{"compound": "non-crystalline Ge–Sb–Te–Se (29 at.% Ge, 33 at.% Sb, 21 at.% Te and 17 at.% Se)", "method": "ML-r²SCAN+rVV10", "remark": "a learned potential made the glass", "formation energy [eV per atom]": 0.03}
{"compound": "Pt7Ga4Zn10Tm3", "space_group": "R3, No. 146", "method": "ML-r2SCAN meta-GGA", "formation energy [eV per atom]": -0.71}
{"compound": "Ta5Si3/SiGe (001)", "method": "ML-r2SCAN meta-GGA", "specific interfacial energy [J/m^2]": 1.54}
{"compound": "non-crystalline Sn–Ge–Sb–Te (11 at.% Sn, 27 at.% Ge, 13 at.% Sb and 49 at.% Te)", "method": "ML-r²SCAN+rVV10", "remark": "a learned potential made the glass", "formation energy [eV per atom]": 0.01}
{"compound": "Sr3Ni5Ge3Pt3O20", "space_group": "Imma", "method": "ML-r²SCAN+U", "remark": "without LO-TO splitting", "ω_max(Γ) [cm-1]": 771}
{"compound": "GaInS2", "space_group": "C2/c, No. 15", "system": "In-on-S antisite defect (In_S), in the growth regime where the defect forms most readily", "method": "ML-r²SCAN with HSE06 band edges", "remark": "further charges may be stable", "formation energy with the Fermi level at midgap [eV]": 1.71}
{"compound": "Lu2Zr4O11", "space_group": "Cm", "method": "ML-r2SCAN meta-GGA", "r2SCAN high-frequency relative permittivity": 4.52}
{"compound": "RaZrO3", "space_group": "R-3c", "system": "Ra on Zr's site, in the growth that favours it most", "method": "ML-r²SCAN with HSE06 band edges", "remark": "further charges may be stable", "formation energy with the Fermi level at midgap [eV]": 3.42}
{"compound": "non-crystalline Sb–Te (12 at.% Sb and 88 at.% Te)", "method": "an ML model of a learned potential", "mass per unit volume [g cm⁻³]": 6.03}
{"compound": "ScMg2AgS4", "space_group": "Cmmm, No. 65", "system": "S vacancy (V_S), in the growth regime where the defect forms most readily", "method": "ML-r²SCAN+rVV10 with HSE06 band edges", "remark": "further charges may be stable", "formation energy with the Fermi level at midgap [eV]": 2.59}
{"compound": "CaSnO3/KNbxSb1−xO3 (x = 0.5) interface, pseudomorphic on KTaO3(001)", "method": "an ML model of a dielectric-dependent hybrid+SOC", "remark": "this method failed a lab check", "CBO (KNb0.5Sb0.5O3 relative to CaSnO3) [eV]": 0.03}
{"compound": "CoCuSbO4", "space_group": "Imma, No. 74", "method": "ML-r²SCAN+U", "shear elastic modulus [GPa]": 47.0}